ML-hybrid DFT (HSE06) predicts that ILaCu2B2Se6 (P-3) (remark: without LO-TO splitting) has an ω_max(Γ) of 746 cm-1. ML-DFT (r2SCAN) gives stannous chlorofluoride (P4/nmm, No. 129) an enthalpy of formation of -1.82 eV per atom. an ML model of a learned potential predicts that a-Sr₀.₄₃Si₀.₃₆Ta₀.₂₁O₁.₆₈ has a mass density of 4.63 g/cm^3. ML-r²SCAN+rVV10 gives a-Te₀.₅As₀.₂₆Sn₀.₂₄ (remark: a learned potential made the glass) a Young's modulus of elasticity of 23.8 GPa. ML-DFT (r2SCAN) gives TcAsCl₂O₃ (C2/m, No. 12) an enthalpy of formation of -1.25 eV per atom. ML-DFT (r2SCAN) gives CsY3F10 (Fm-3m) a high-frequency dielectric constant of 2.40. ML-DFT (r2SCAN) gives KTaSiO5 (C2/c) (temperature: 300) a lattice contribution to the thermal conductivity at 300 K (directional average, single isotope per element, r2SCAN + BTE) of 3.6 W/m-K. ML-DFT (r2SCAN) predicts that LaZr₃N₅ (P2/m, No. 10) has a predicted Eg of 0.54 eV.